Machine-learning estimates (not calculations)

With ML-DFT-r2SCAN, we obtain for Co2NiPd8 [C2/m, monoclinic] a unscreened plasma energy of free electrons of 4.79 eV.

Calculations on Ge4Nb2Pt2Y6Zr5 [R-3, rhombohedral] with ML-DFT-r2SCAN yield a unscreened plasma energy of free electrons of 2.15 eV.

Calculations on AgCl2In2O2 [I4/mmm, tetragonal] with ML-DFT-r2SCAN yield a unscreened plasma energy of free electrons of 3.14 eV.

Calculations on ordered Zn2Sn0.5Si0.5 [Cmcm, orthorhombic] with ML-DFT-r2SCAN yield a unscreened plasma energy of free electrons of 6.10 eV.

With ML-DFT-r2SCAN, we obtain for PtScZn11 [C2/m, monoclinic] a unscreened plasma energy of free electrons of 5.23 eV.

With ML-DFT-r2SCAN, we obtain for Ca6In5Sn [P-3m1, trigonal] a unscreened plasma energy of free electrons of 5.06 eV.

Calculations on Al12Pu8RuV3 [P-6m2, hexagonal] with ML-DFT-r2SCAN yield a unscreened plasma energy of free electrons of 1.40 eV.

With ML-DFT-r2SCAN, we obtain for CuSr [Cmcm, orthorhombic] a unscreened plasma energy of free electrons of 4.34 eV.

With ML-DFT-r2SCAN, we obtain for AuCa2In3IrPb [P4/mmm, tetragonal] a unscreened plasma energy of free electrons of 4.45 eV.

Calculations on In5Pd13 [C2/m, monoclinic] with ML-DFT-r2SCAN yield a unscreened plasma energy of free electrons of 4.04 eV.

Calculations on GeV2Mo3B4 [Amm2] with ML-DFT-r2SCAN yield a unscreened plasma energy of free electrons of 3.76 eV.

Calculations on Ag6Ba2Zn3 [P-62m, hexagonal] with ML-DFT-r2SCAN yield a unscreened plasma energy of free electrons of 4.22 eV.

With ML-DFT-r2SCAN, we obtain for CuMg3Pd4 [Pmmm, orthorhombic] a unscreened plasma energy of free electrons of 5.71 eV.

With ML-DFT-r2SCAN, we obtain for Cr3Fe5 [Cmmm, orthorhombic] a unscreened plasma energy of free electrons of 3.56 eV.

With ML-DFT-r2SCAN, we obtain for SrMg2GaNi4Rh21 [C2] a unscreened plasma energy of free electrons of 3.02 eV.

With ML-DFT-r2SCAN, we obtain for Ge6Ho4Ir7 [Im-3m, cubic] a unscreened plasma energy of free electrons of 2.63 eV.

Calculations on Mn3Co3P2N4 [Amm2] with ML-DFT-r2SCAN yield a unscreened plasma energy of free electrons of 2.03 eV.

With ML-DFT-r2SCAN, we obtain for P2Te7 [Cmmm, orthorhombic] a unscreened plasma energy of free electrons of 5.28 eV.

Calculations on Ir7Rh5 [C2/m, monoclinic] with ML-DFT-r2SCAN yield a unscreened plasma energy of free electrons of 7.86 eV.

With ML-DFT-r2SCAN, we obtain for La3Hf3Ga5Co [P-1] a unscreened plasma energy of free electrons of 2.13 eV.

With ML-DFT-r2SCAN, we obtain for Ir2La3PtZn3 [P-62m, hexagonal] a unscreened plasma energy of free electrons of 3.50 eV.

With ML-DFT-r2SCAN, we obtain for Ag2Pb [Pnma, orthorhombic] a unscreened plasma energy of free electrons of 5.75 eV.

With ML-DFT-r2SCAN, we obtain for AuLa2Si [Amm2, orthorhombic] a unscreened plasma energy of free electrons of 2.51 eV.

With ML-DFT-r2SCAN, we obtain for AsSi3Sr2 [Pmm2, orthorhombic] a unscreened plasma energy of free electrons of 4.44 eV.